Q: What does ML-r2SCAN shifted to the HSE06 gap + SOC give for SnCd2H6 [P-31m]?
A: The Δn(589 nm) is 0.118.

Q: What does ML-r2SCAN+rVV10 shifted to the HSE06 gap give for Bi8As4Se3O3 [P-1]?
A: The Δn(589 nm) is 0.93.

Task: estimate the ML-r2SCAN+rVV10 shifted to the HSE06 gap result for FrCeZnSe3 [Cmcm].
Answer: Δn(589 nm) 0.102

Q: What does ML-r2SCAN shifted to the HSE06 gap give for FrK(O2)2 [C2/m]?
A: The Δn(589 nm) is 0.45.

Task: estimate the ML-r2SCAN+U shifted to the HSE06 gap result for Mn3Ti3W2O16 [Cm].
Answer: Δn(589 nm) 0.31

Task: estimate the ML-r2SCAN shifted to the HSE06 gap result for La2Si2O7 [P-1].
Answer: Δn(589 nm) 0.028

Q: What does ML-r2SCAN shifted to the HSE06 gap give for LaAgSi2Te6 [C2/c]?
A: The Δn(589 nm) is 0.44.

Task: estimate the ML-r2SCAN+rVV10 shifted to the HSE06 gap result for Cs3O4At [Imm2].
Answer: Δn(589 nm) 0.158

Q: What does ML-r2SCAN+U shifted to the HSE06 gap give for CrZrPbO6 [P4_2nm]?
A: The Δn(589 nm) is 0.142.

Task: estimate the ML-r2SCAN shifted to the HSE06 gap result for Sr8La8LuBi7O32 [P2/c].
Answer: Δn(589 nm) 0.057

Task: estimate the ML-r2SCAN shifted to the HSE06 gap + SOC result for Cs6Hf3Sn3Te8S4 [Iba2].
Answer: Δn(589 nm) 0.54

Task: estimate the ML-r2SCAN+rVV10 shifted to the HSE06 gap result for C16H16CaO5Te [Cmc2_1].
Answer: Δn(589 nm) 0.168

Task: estimate the ML-r2SCAN shifted to the HSE06 gap result for Y2GeTePbO5 [P-1].
Answer: Δn(589 nm) 0.39

Q: What does ML-r2SCAN+rVV10 shifted to the HSE06 gap give for B8H11N5 [P-1]?
A: The Δn(589 nm) is 0.207.

Q: What does ML-r2SCAN+rVV10 shifted to the HSE06 gap give for Rb2LiGaAs2 [P-1]?
A: The Δn(589 nm) is 0.43.

Q: What does ML-r2SCAN shifted to the HSE06 gap give for Na3Sr2TaO6 [C2/m]?
A: The Δn(589 nm) is 0.046.